# Output of a DFT surrogate for known or invented materials

With ML-r²SCAN, we obtain for orthorhombic CaLaInGe in Pmmm, no. 47 a predicted E$_{gap}$ of 0.0 eV.